Rough figures, taken from calculations and perturbed at random

When the Au interstitial in the -1 charge state in GaP (F-43m) (zinc-blende) is calculated with approximate r2SCAN, the kinetic barrier to long-range diffusion (in all three dimensions) is 1.28 eV. We ran approximate r2SCAN on vacancy-mediated P_As (V_As partner) in the -1 charge state in BAs (F-43m) (zinc-blende, unpaired electrons: 2) (remark: In r2SCAN the search met a form with two or more host atoms on other elements' sites, 4.1 eV under the path's top) and found that its activation energy for migration (in all three dimensions) is 6.16 eV. When Be substituting Al and migrating via a Al vacancy carrying total charge -4 in AlN (wurtzite) is calculated with approximate r2SCAN (remark: The guest and the vacancy have formal charges of one sign, so they may repel, and be kept together only by the definition), the diffusion barrier (within the (0 0 1) plane) is 3.07 eV. We ran approximate r2SCAN on interstitial hydrogen diffusion in MgO (Fm-3m) (rock-salt, charge -1) and found that its migration enthalpy (in all three dimensions) is 0.93 eV. We ran approximate r2SCAN on F migration by the vacancy mechanism in HfO2 (Pca21) (polar orthorhombic, on O's site, paired with a vacancy of O, charge +3) (remark: The guest and the vacancy have formal charges of one sign, so they may repel, and be kept together only by the definition) and found that its hopping barrier for long-range diffusion (along [0 0 1]) is 0.65 eV. When H in interstitial configuration in the +1 charge state in HfZrO4 (ordered ferroelectric) is calculated with approximate r2SCAN, the diffusion barrier (within the (0 1 0) plane) is 0.35 eV. We ran approximate HSE06 on mobile interstitial N with charge 0 in zinc-blende ZnSe (unpaired electrons: 1) and found that its kinetic barrier to long-range diffusion (in all three dimensions) is 1.36 eV. When the Ti interstitial in charge state +4 in Y3Al5O12 (garnet) is calculated with approximate HSE06 (remark: In r2SCAN a form with the displaced host atom further from the guest, or the host further rearranged, lies up to 0.2 eV below the lowest compact form), the activation energy for migration (in all three dimensions) is 1.39 eV. We ran approximate HSE06 on migration of interstitial Mg in GaN (P63mc) (wurtzite, charge +2) and found that its hopping barrier for long-range diffusion (in all three dimensions) is 1.93 eV. We ran approximate HSE06 on mobile interstitial Sn carrying total charge +2 in bulk 2H-MoS2 (remark: r2SCAN's barrier changed by -0.30 eV from the smaller supercell to the larger, so it may not be converged in the cell's size) and found that its activation energy for migration (within the (0 0 1) plane) is 1.3 eV. When interstitial N in bcc Ta is calculated with approximate r2SCAN, the migration barrier (in all three dimensions) is 2.01 eV. We ran approximate r2SCAN on the interstitial Mo atom in charge state +2 in Ga2O3 (C2/m) (β-phase, unpaired electrons: 2) (remark: In r2SCAN a form with the displaced host atom further from the guest, or the host further rearranged, lies up to 0.3 eV below the lowest compact form) and found that its rate-limiting migration barrier (along [0 1 0]) is 1.31 eV. We ran approximate r2SCAN on the +1 state of Mn atom at an interstitial site in Cu2O (cuprite, unpaired electrons: 4) (remark: In r2SCAN a form with the displaced host atom further from the guest, or the host further rearranged, lies up to 0.3 eV below the lowest compact form) and found that its rate-limiting migration barrier (in all three dimensions) is 0.05 eV. When vacancy-mediated In_C (V_C partner), q = +1 in diamond is calculated with approximate HSE06 (remark: At the highest saddle the closed shell isn't the lowest electronic state), the migration barrier (in all three dimensions) is 11.45 eV. When interstitial K carrying total charge +1 in HfSiO4 (I41/amd) (zircon-type) is calculated with approximate HSE06, the migration energy (along [0 0 1]) is 0.3 eV. When Mg_Be with a neighbouring V_Be in the -2 charge state in BeO (P63mc) (wurtzite) is calculated with approximate r2SCAN, the long-range migration barrier (within the (0 0 1) plane) is 1.06 eV. When the interstitial Pd atom, q = +2 in Al2O3 (R-3c) (corundum, unpaired electrons: 2) is calculated with approximate HSE06 (remark: If the spin changes on the way, to 0 unpaired electrons, the barrier in r2SCAN could be as low as 2.42 eV; If the spin changes on the way, to 0 unpaired electrons, the barrier in HSE06 could be as low as 2.41 eV), the diffusion barrier (in all three dimensions) is 3.23 eV. When the +3 state of B on interstitial sites in bixbyite In2O3 is calculated with approximate HSE06, the migration barrier (in all three dimensions) is 1.55 eV. When the interstitial Al atom in the +3 charge state in ZrO2 (monoclinic) is calculated with approximate HSE06, the diffusion barrier (within the (1 0 0) plane) is 2.54 eV. We ran approximate r2SCAN on fluorine migration by the interstitial mechanism in InP (F-43m) (zinc-blende, charge -1) and found that its migration barrier (in all three dimensions) is 0.88 eV. We ran approximate HSE06 on mobile interstitial Ru carrying total charge +1 in Si2N2O (orthorhombic, unpaired electrons: 3) and found that its activation energy for migration (along [0 0 1]) is 0.94 eV. When vacancy-mediated F_O (V_O partner) in the +3 charge state in rhombohedral LaAlO3 is calculated with approximate r2SCAN (remark: The guest and the vacancy have formal charges of one sign, so they may repel, and be kept together only by the definition), the migration barrier (in all three dimensions) is 1.05 eV. We ran approximate r2SCAN on vacancy-mediated Sc diffusion in GaAs (F-43m) (zinc-blende, on Ga's site, paired with a vacancy of Ga, charge -3) and found that its migration barrier (in all three dimensions) is 1.91 eV. When interstitial lanthanum diffusion in BN (F-43m) (zinc-blende, charge +3) is calculated with approximate r2SCAN (remark: In r2SCAN a form with the displaced host atom further from the guest, or the host further rearranged, lies up to 1.0 eV below the lowest compact form), the migration energy (in all three dimensions) is 4.24 eV. We ran approximate r2SCAN on H migration by the interstitial mechanism in TaC (Fm-3m) (rock-salt) and found that its rate-limiting migration barrier (in all three dimensions) is 0.4 eV. When Hf migration by the interstitial mechanism in SiGe (F-43m) (ordered zinc-blende, charge 0, unpaired electrons: 2) is calculated with approximate HSE06 (remark: If the spin changes on the way, to 0 unpaired electrons, the barrier in HSE06 could be as low as 1.75 eV), the migration energy (in all three dimensions) is 1.9 eV. We ran approximate r2SCAN on sulfur migration by the interstitial mechanism in ZrSiO4 (I41/amd) (zircon-type, charge -2) (remark: In r2SCAN a form with the displaced host atom further from the guest, or the host further rearranged, lies up to 0.7 eV below the lowest compact form) and found that its diffusion barrier (along [0 0 1]) is 0.14 eV. We ran approximate r2SCAN on antimony hopping via vacancies in SiC (P63mc) (4H, on Si's site, paired with a vacancy of Si, charge -2, unpaired electrons: 1) and found that its migration barrier (at least along [1 2 0]) is 2.88 eV. We ran approximate r2SCAN on aluminum migration by the vacancy mechanism in Sc2O3 (Ia-3) (bixbyite, on Sc's site, paired with a vacancy of Sc, charge -3) and found that its long-range migration barrier (in all three dimensions) is 2.53 eV. When the 0 state of Ti_Zn bound to a nearest-neighbour Zn vacancy in zinc-blende ZnTe is calculated with approximate r2SCAN, the migration barrier (in all three dimensions) is 1.16 eV. When Pt_Co bound to a nearest-neighbour Co vacancy in CoSi2 (fluorite-type) is calculated with approximate r2SCAN, the long-range migration barrier (in all three dimensions) is 2.54 eV. When vacancy-mediated Hf_Ti (V_Ti partner) in the -4 charge state in TiO2 (P42/mnm) (rutile) is calculated with approximate HSE06, the migration barrier (along [0 0 1]) is 2.22 eV.